Calculated results with some random noise added

- α-quartz SiO2, N(O)-As(Si): approximate hybrid DFT (HSE06) pairing energy (As(Si)^+1 + N(O)^0 ⇌ (As(Si)–N(O))^+1, energy released on pairing) 0.36 eV
- α-Al2O3 (R-3c), Ge on Al's site next to Mg on Al's site: approximate hybrid DFT (HSE06) pairing energy (Ge(Al)^-1 + Mg(Al)^-1 ⇌ (Ge(Al)–Mg(Al))^-2, energy released on pairing) -0.31 eV
- HfO2 (Pca21), Zr on Hf's site next to a vacancy of Hf: approximate hybrid DFT (HSE06) (remark: Zr_Hf–v_Hf(-4) may not be converged; Zr_Hf–v_Hf can rearrange into a lower defect; v_Hf(-4) may not be converged; v_Hf can rearrange into a lower defect) pairing energy (Zr(Hf)^0 + V(Hf)^-4 ⇌ (Zr(Hf)–V(Hf))^-4, energy released on pairing) 0.02 eV
- hafnon (HfSiO4), Y(Hf)-F(O): approximate hybrid DFT (HSE06) pairing energy (neutral defects, energy released on pairing) 6.23 eV
- 4H-SiC (P6_3mc, No. 186), O(i)-Sc(Si): approximate hybrid DFT (HSE06) pairing energy (neutral defects, energy released on pairing) 1.74 eV
- ordered Hf0.5Zr0.5O2 (Pc, No. 7), Y(Zr)-Sr(Hf), ordered alloy: approximate hybrid DFT (HSE06) (remark: the host may rearrange around Sr_Hf–Y_Zr(0); the host may rearrange around Sr_Hf(+1)) pairing energy (Sr(Hf)^+1 + Y(Zr)^-1 ⇌ (Sr(Hf)–Y(Zr))^0, energy released on pairing) 0.07 eV
- tungstenite (WS2) (P6_3/mmc, No. 194), O(S)-O(S): approximate hybrid DFT (HSE06) pairing energy (O(S)^0 + O(S)^0 ⇌ (O(S)–O(S))^0, energy released on pairing) 0.09 eV
- ZnO, Si(Zn)-In(Zn): approximate hybrid DFT (HSE06) pairing energy (neutral defects, energy released on pairing) -0.76 eV